Rough figures, taken from calculations and perturbed at random

1. wurtzite GaN (space group P63mc), first-neighbour pair formed by In substituting for Ga and the Ga monovacancy: approximate HSE06 (remark: In_Ga–v_Ga(+1) can rearrange into a lower defect; In_Ga–v_Ga can rearrange into a lower defect) location of ε(+1/0) above the valence band edge 0.66 eV
2. monoclinic HfO2 (space group P21/c), first-neighbour pair formed by an interstitial F atom and the Y-on-Hf substitution: approximate HSE06 (remark: the host may rearrange around Y_Hf–F_i(-1); Y_Hf–F_i can rearrange into a lower defect) ε(-1/-2) referenced to the valence band edge 2.09 eV
3. monoclinic ZrO2, single Sr atom replacing Zr next to one Sr atom in place of a host Zr atom: approximate HSE06 (remark: the host may rearrange around Sr_Zr–Sr_Zr(0); the host may rearrange around Sr_Zr–Sr_Zr(-2)) ε(0/-2) above the valence band maximum 1.31 eV
4. α-quartz SiO2 (space group P3221), P_Si substitutional defect immediately neighbouring C at a site normally held by O: approximate HSE06 (remark: C_O–P_Si(-1) is lower with its parts further apart) 0/-1 charge-state transition energy above the VBM 4.56 eV
5. zinc-blende InP, complex of Mg substituting for In and a single C atom replacing P at nearest-neighbour separation: approximate HSE06 ε(-1/-2) above the valence band maximum 0.17 eV
6. rhombohedral LaAlO3 (space group R-3c), nearest-neighbor pair of N in place of one O atom and Mg at an Al site: approximate HSE06 -1/-2 charge-state transition energy above the VBM 2.1 eV
7. silicon, Au_Si substitution next to P substituting for Si: approximate HSE06 (remark: at or just beyond a band edge in HSE06) ε(-1/-2) above the valence band maximum 1.3 eV
8. wurtzite BeO, 1NN complex of Li substituting for Be with the F-on-O substitution: approximate HSE06 +1/0 ionization level above the VBM 0.5 eV
9. bixbyite In2O3 (space group Ia-3), complex of a Mg atom occupying an In site and a missing In atom: approximate HSE06 0/-1 charge-state transition energy above the VBM 1.82 eV
10. 3C-SiC, vacancy of C next to a vacancy of Si: approximate HSE06 position of the +1/0 level above the VBM 0.92 eV